Estimates for ideal, clean interfaces

{"formula": "Ta(111)/Nd2O2S(0001) junction", "xc": "ML-predicted r2SCAN+rVV10", "remark": "this method failed a lab check: work of separation", "work per unit area to separate the interface into two free surfaces [J/m2]": 2.18}
{"formula": "Y3TaO7(010)/FeS2(100) junction", "xc": "ML-predicted r2SCAN+rVV10", "work per unit area to separate the interface into two free surfaces [J/m2]": 1.01}
{"formula": "Li(100)/Co2FeAl(100) junction", "xc": "ML-predicted r2SCAN+rVV10", "work per unit area to separate the interface into two free surfaces [J/m2]": 2.55}
{"formula": "P63/mmc Mg(0001) on P4/mbm V3B2(100)", "xc": "ML-predicted r2SCAN+rVV10", "work per unit area to separate the interface into two free surfaces [J/m2]": 3.04}